Estimated by a model fitted to DFT

At the estimated HSE06 hybrid DFT level, the complex formed by a rhenium-on-gallium substitution and an interstitial hydrogen atom in IGZO in P2/m (ordered mixed crystal) (remark: shallow levels aren't counted) shows a charge-state transition level (4+/3+) referenced to the VBM of 1.45 eV.
According to surrogate HSE06 hybrid DFT, As on Al's site next to interstitial Mn in wurtzite AlN in P63mc (remark: shallow levels aren't counted) has a charge-state transition level (2+/+) referenced to the VBM of 2.43 eV.
At the estimated HSE06 hybrid DFT level, the complex formed by a nitrogen antisite on the gallium site and a tantalum-on-gallium substitution in gallium nitride (remark: shallow levels aren't counted) shows a charge-state transition level (0/−) referenced to the VBM of 3.09 eV.
According to surrogate HSE06 hybrid DFT, the complex formed by a phosphorus-on-silicon substitution and an antimony-on-silicon substitution in beta-silicon nitride (remark: shallow levels aren't counted) has a charge-state transition level (0/2−) referenced to the VBM of 4.31 eV.